ML estimates for known or invented materials (not simulated directly):

[ML-r2SCAN] Ba2PtAlO6 (R-3m): plasma frequency ω_p = 0.89 eV
[ML-r2SCAN] La8NiAg6S4 (P-42m): plasma frequency ω_p = 2.47 eV
[ML-r2SCAN, from the Fermi surface] Sr3Ga2 (I4/mmm): mean plasma energy ħω_p = 3.65 eV
[ML-r2SCAN] Cu3Zn3In (Pma2): plasma frequency ω_p = 7.52 eV
[ML-r2SCAN] Sc3Ru3Au2Sb (P-62m): plasma frequency ω_p = 3.17 eV
[ML-r2SCAN] Mn2Fe2CoPtRh6 (Amm2): plasma frequency ω_p = 3.84 eV
[ML-r2SCAN] Fe6Au2O (P21/c): plasma frequency ω_p = 3.56 eV
[ML-r2SCAN, from the Fermi surface] TmZn3Al8 (P3m1): mean plasma energy ħω_p = 5.48 eV
[ML-r2SCAN] ScFeAl2 (Cmcm): plasma frequency ω_p = 3.43 eV
[ML-r2SCAN+rVV10] Ba3Au4Bi2As2 (P-3m1): plasma frequency ω_p = 2.67 eV
[ML-r2SCAN] TaHfZn2 (P4/mmm): plasma frequency ω_p = 4.75 eV
[ML-r2SCAN] Nb2PtIn (P4/mmm): plasma frequency ω_p = 5.29 eV
[ML-r2SCAN] Sc2TiRu3 (P4/mmm): plasma frequency ω_p = 6.26 eV
[ML-r2SCAN] Nb2Rh5Si (Pbam): plasma frequency ω_p = 2.41 eV
[ML-r2SCAN] FeAg3 (Pm-3m): plasma frequency ω_p = 5.43 eV
[ML-r2SCAN] Pt6InMg (P4/mmm): plasma frequency ω_p = 5.47 eV
[ML-r2SCAN] NiAsF (P2/m): plasma frequency ω_p = 3.43 eV
[ML-r2SCAN] SrFeInGa (R-3m): plasma frequency ω_p = 2.93 eV
[ML-r2SCAN] Y8Co8Sn3GeRh20 (P4mm): plasma frequency ω_p = 2.62 eV
[ML-r2SCAN] Ti3MnRh2Ga3 (P-62m): plasma frequency ω_p = 2.24 eV
[ML-r2SCAN] Ra3Ge4 (Immm): plasma frequency ω_p = 2.59 eV
[ML-r2SCAN] Pr3Au2Al7 (R-3m): plasma frequency ω_p = 3.62 eV
[ML-r2SCAN] Pt3Mg2Sn4 (Pmmm): plasma frequency ω_p = 5.05 eV
[ML-r2SCAN+rVV10] Ba12Al3O4 (Im-3): plasma frequency ω_p = 1.40 eV
[ML-r2SCAN] Ta2CuZn3 (P63/mmc): plasma frequency ω_p = 3.63 eV
[ML-r2SCAN] ScV2Ga2 (I4/mmm): plasma frequency ω_p = 3.24 eV
[ML-r2SCAN] HfZr2AgPd12 (Cmcm): plasma frequency ω_p = 3.68 eV
[ML-r2SCAN] FeAl2Pt8 (C2/m): plasma frequency ω_p = 3.33 eV
[ML-r2SCAN] Ga2Zn2Si3 (Cmcm): plasma frequency ω_p = 3.72 eV
[ML-r2SCAN] Fr3Ru2O8 (R-3m): plasma frequency ω_p = 0.34 eV
[ML-r2SCAN] Hf22Zr3In3C3N (I4mm): plasma frequency ω_p = 2.15 eV
[ML-r2SCAN] CuAu2ZnGa (P21/m): plasma frequency ω_p = 6.39 eV